{"formula": "K2TlCuCl6", "sg": "P1, triclinic", "xc": "ML-r²SCAN+D4", "bulk elastic modulus [GPa]": 18.3}
{"formula": "NdFeSc2O6", "sg": "Cmc21", "xc": "ML-r2SCAN", "remark": "4f levels left out", "predicted VBM–CBM gap [eV]": 2.16}
{"formula": "Er5Si3 contact to Si(110), with segregated Ag", "xc": "ML-r²SCAN with HSE06 band edges", "remark": "this method failed a lab check; 4f levels left out", "ΦBn [eV]": 0.36}
{"formula": "ThCu2Ge2", "sg": "C2/m, monoclinic", "case": "(101) slab", "xc": "ML-r2SCAN", "work function Φ [eV]": 3.89}
{"formula": "CaLa2IrO6", "sg": "P2_1/c, monoclinic", "xc": "ML-r2SCAN", "mh [m0]": 5.1}
{"formula": "NbAl3 contact to Ga2AsSb(110)", "xc": "ML-r²SCAN with HSE06 band edges", "remark": "this method failed a lab check", "ΦBn [eV]": 0.06}
{"formula": "Bi", "sg": "R-3m, rhombohedral", "case": "isolated Mn impurity", "xc": "ML-r²SCAN+rVV10", "solution energy relative to the elemental solute [eV]": 1.04}
{"formula": "PbTe3", "sg": "Cmcm, orthorhombic", "case": "vacancy-mediated Pb self-diffusion, path: the easiest", "xc": "ML-r²SCAN+rVV10 on a learned potential's paths", "activation energy for migration [eV]": 1.14}